Surrogate-model predictions

orthorhombic strontium zirconate (010) grown on tetragonal lanthanum oxyfluoride (001) / ML-r2SCAN+rVV10 / work of separation W_sep 1.93 J/m^2
monoclinic zirconium triselenide (001) grown on orthorhombic gadolinium aluminate (100) / ML-r2SCAN+rVV10 / work of separation W_sep 0.7 J/m^2
orthorhombic Ru5Si3(010) grown on cubic silicon(110) / ML-r2SCAN+rVV10 (remark: this method failed a lab check: work of separation) / work of separation W_sep 3.92 J/m^2
cubic dititanium carbide (111) grown on indium monoselenide (0001) (P-6m2) / ML-r2SCAN+rVV10 (remark: this method failed a lab check: work of separation) / work of separation W_sep 2.68 J/m^2
orthorhombic CaAg(001) grown on cubic LaPt2(110) / ML-r2SCAN+rVV10 / work of separation W_sep 2.23 J/m^2
hcp osmium(0001) grown on tetragonal magnesium fluoride (110) / ML-r2SCAN+rVV10 (remark: this method failed a lab check: work of separation) / work of separation W_sep 0.7 J/m^2
thallium(0001)/Y-terminated yttrium diboride (11−21) (aluminium diboride type) interface / ML-r2SCAN+rVV10 (remark: this method has passed no lab check, and failed one on pairs that react) / work of separation W_sep 1.33 J/m^2
Fd-3m TiW(111) [bcc (111)] on Fd-3m YNi2(111) / ML-r2SCAN+rVV10 / work of separation W_sep 3.87 J/m^2
orthorhombic LaAsTe(001) grown on tetragonal praseodymium oxyiodide (001) / ML-r2SCAN+rVV10 / work of separation W_sep 0.38 J/m^2
Ag(001) on Ta2C(01−11) (anti-CdI2 structure) / ML-r2SCAN+rVV10 (remark: this method has passed no lab check, and failed one on pairs that react) / work of separation W_sep 2.58 J/m^2
hexagonal molybdenum monocarbide (10-10) grown on C15 NdMg2(110) / ML-r2SCAN+rVV10 / work of separation W_sep 3.23 J/m^2
monoclinic Ta2Se3(10-1) grown on monoclinic magnesium tungstate (010) / ML-r2SCAN+rVV10 (remark: this method failed a lab check: work of separation) / work of separation W_sep 0.44 J/m^2